AuZn(100) (Pm-3m) contact on KHgF3(110) (Pm-3m) by ML-r²SCAN+rVV10 with HSE06 band edges (remark: this method failed a lab check) → Schottky barrier height for electrons 0.2 eV
V2C(111) (Pbcn) contact on KPrO2(10-14) (R-3m) by ML-r²SCAN+rVV10 with HSE06 band edges (remark: this method failed a lab check; 4f levels left out) → Schottky barrier height for electrons 0.9 eV
W(100) (Im-3m) contact on ScTaO4(010) (P2/c) by ML-r²SCAN+rVV10 with HSE06 band edges (remark: this method failed a lab check) → Schottky barrier height for electrons 1.1 eV
Au(111) (Fm-3m) contact on GaAs(110) (F-43m) by ML-r²SCAN+rVV10 with HSE06 band edges (remark: this method failed a lab check) → Schottky barrier height for electrons 0.8 eV
Mg(0001) (P63/mmc) contact on Ca3BiN(110) (Pm-3m) by ML-r²SCAN+rVV10 with HSE06 band edges (remark: this method failed a lab check) → Schottky barrier height for electrons 0.9 eV
PtCoO2(11-20) (R-3m) contact on NaCl(100) (Fm-3m) by ML-r²SCAN+rVV10 with HSE06 band edges (remark: this method failed a lab check) → Schottky barrier height for electrons 2.9 eV
Sc3InN(100) (Pm-3m) contact on InPO4(010) (Cmcm) by ML-r²SCAN+rVV10 with HSE06 band edges (remark: this method failed a lab check) → Schottky barrier height for electrons 0.9 eV
Fm-3m TaN(100) on P-3m1 AgScSe2(10-12), fit 3 by ML-r²SCAN+rVV10 with HSE06 band edges (remark: this method failed a lab check) → Schottky barrier height for electrons 0.4 eV
Fm-3m Cu(100) on Imma MgB7(010) by ML-r²SCAN+rVV10 with HSE06 band edges (remark: this method failed a lab check) → Schottky barrier height for electrons 1.2 eV
Ta2Si(101) (I4/mcm) contact on Li3TaO4(010) (C2/c) by ML-r²SCAN+rVV10 with HSE06 band edges (remark: this method failed a lab check) → Schottky barrier height for electrons 1.4 eV
Hf(0001) (P63/mmc) contact on Ba2ZnAs2(010) (Ibam) by ML-r²SCAN+rVV10 with HSE06 band edges (remark: this method failed a lab check) → Schottky barrier height for electrons 0.1 eV
ZrTe(11-20) (P-6m2) contact on Cu3PSe4(110) (Pmn21) by ML-r²SCAN+rVV10 with HSE06 band edges (remark: this method failed a lab check) → Schottky barrier height for electrons 0.5 eV
V(100) (Im-3m) contact on NiF2(100) (P42/mnm) by ML-r²SCAN+rVV10 with HSE06 band edges (remark: this method failed a lab check) → Schottky barrier height for electrons 2.4 eV
CoSi(100) (P213) contact on MgTe2(100) (Pa-3) by ML-r²SCAN+rVV10 with HSE06 band edges (remark: this method failed a lab check) → Schottky barrier height for electrons 1.0 eV
Hf2Si(001) (I4/mcm) contact on ZnTe(110) (F-43m) by ML-r²SCAN+rVV10 with HSE06 band edges (remark: this method failed a lab check) → Schottky barrier height for electrons 0.8 eV
Pm-3m NbRh3(110) on F-43m CuI(100) by ML-r²SCAN+rVV10 with HSE06 band edges (remark: this method failed a lab check) → Schottky barrier height for electrons 1.9 eV
Mg(0001) (P63/mmc) contact on NdSF(001) (P4/nmm) by ML-r²SCAN+rVV10 with HSE06 band edges (remark: this method failed a lab check; 4f levels left out) → Schottky barrier height for electrons -0.3 eV
MoO2(101) (P42/mnm) contact on Ba3In2O6(001) (I4/mmm) by ML-r²SCAN+rVV10 with HSE06 band edges (remark: this method failed a lab check) → Schottky barrier height for electrons -0.5 eV
Nb3Au(111) (Pm-3n) contact on InGaP2(112) (P-4m2) [zincblende (110)] by ML-r²SCAN+rVV10 with HSE06 band edges (remark: this method failed a lab check) → Schottky barrier height for electrons 0.9 eV
NbN(100) (Fm-3m) contact on ZnAl2Te4(001) (I-4) by ML-r²SCAN+rVV10 with HSE06 band edges (remark: this method failed a lab check) → Schottky barrier height for electrons 1.0 eV
ScNi2(100) (Fd-3m) contact on ZrO2(100) (Pca21) by ML-r²SCAN+rVV10 with HSE06 band edges (remark: this method failed a lab check) → Schottky barrier height for electrons 1.1 eV
TaO2(100) (P42/mnm) contact on CdTe(100) (F-43m) by ML-r²SCAN+rVV10 with HSE06 band edges (remark: this method failed a lab check) → Schottky barrier height for electrons 0.2 eV
YSi2(001) (I41/amd) contact on LaOS(111) (Cmce) by ML-r²SCAN+rVV10 with HSE06 band edges (remark: this method failed a lab check) → Schottky barrier height for electrons 1.6 eV
ThNi2(10-10) (P6/mmm) contact on BaO2(001) (I4/mmm) by ML-r²SCAN+rVV10 with HSE06 band edges (remark: this method failed a lab check) → Schottky barrier height for electrons 1.7 eV
NiAl(110) (Pm-3m) contact on Bi2Te3(0001) (R-3m) by ML-r²SCAN+rVV10 with HSE06 band edges (remark: this method failed a lab check) → Schottky barrier height for electrons -0.7 eV
Pd(100) (Fm-3m) contact on In6WO12(11-20) (R-3) by ML-r²SCAN+rVV10 with HSE06 band edges (remark: this method failed a lab check) → Schottky barrier height for electrons 1.2 eV
Ti3O(0001) (P-31c) contact on SrGa2Te4(010) (Cccm) by ML-r²SCAN+rVV10 with HSE06 band edges (remark: this method failed a lab check) → Schottky barrier height for electrons -0.3 eV
SrMg(111) (Pm-3m) contact on Ga4C3(0001) (R-3m) by ML-r²SCAN+rVV10 with HSE06 band edges (remark: this method failed a lab check) → Schottky barrier height for electrons 0.4 eV
Y2BiO2(101) (I4/mmm) contact on SrTe6N8(010) (Imm2) by ML-r²SCAN+rVV10 with HSE06 band edges (remark: this method failed a lab check) → Schottky barrier height for electrons 0.7 eV
Pt2Si(100) (I4/mmm) contact on Ca4Sb2O(001) (I4/mmm) by ML-r²SCAN+rVV10 with HSE06 band edges (remark: this method failed a lab check) → Schottky barrier height for electrons 0.5 eV
P-3m1 SiTe2(0001) on F-43m AlSb(110) by ML-r²SCAN+rVV10 with HSE06 band edges (remark: this method failed a lab check) → Schottky barrier height for electrons 1.0 eV
Fd-3m Bi2Ir2O7(100) on R-3m RbLuS2(0001) by ML-r²SCAN+rVV10 with HSE06 band edges (remark: this method failed a lab check) → Schottky barrier height for electrons 2.5 eV